Formula; Space group; System; Functional; Remark; Result
CsCdBr3; #62; (210) surface, from the bulk band edges; ML-r2SCAN+rVV10; -; valence band maximum below the vacuum level 6.71 eV
BaSrAl8Sb4O24; #12; temperature: 300; ML-r²SCAN; -; Tr(κ_L)/3 of the isotopically pure material at 300 K (BTE, r2SCAN functional) 7.3 W/(m K)
BeSnAs2; #112; temperature: 300; ML-r²SCAN; -; Tr(κ_L)/3 of the isotopically pure material at 300 K (BTE, r2SCAN functional) 30.1 W/(m K)
Fm-3m TaC(100) on P63mc InN(11-20); -; -; ML-r2SCAN+rVV10 with HSE06 band edges; this method failed a lab check; φ_Bn -0.76 eV
Nd3W2Se4Cl13; #62; (010) surface; ML-r2SCAN+rVV10; 4f levels left out; valence band maximum below the vacuum level 6.61 eV
ScFeNiGe2; #119; -; ML-r²SCAN; -; plasma energy 2.56 eV
Cu3Au (111) contact to single-layer GaSe; -; -; ML-r2SCAN+rVV10 with HSE06 band edges; this method failed a lab check; φ_Bn 0.77 eV
AlGaN2 (000-1) with a La3Sn7 overlayer; -; -; ML-r²SCAN; -; energy per unit interface area 1.18 J/m²
Na3Ag9As4S16; P-62m; (10-11) surface; ML-r²SCAN; -; surface energy γ 0.28 J/m²
AgNbO3/BaZrO3 on BaZrO3(001); -; -; an ML model of a dielectric-dependent hybrid + spin-orbit coupling; this method failed a lab check; valence band offset (first layer relative to the second layer) 0.99 eV
Ag2CdSiSeS3; Cm; -; ML-r2SCANh; -; clamped-ion dielectric permittivity ε(∞) 5.72
Mg8Ta3Al2Cu4Sn; #123; -; ML-r²SCAN; -; E_form -0.04 eV per atom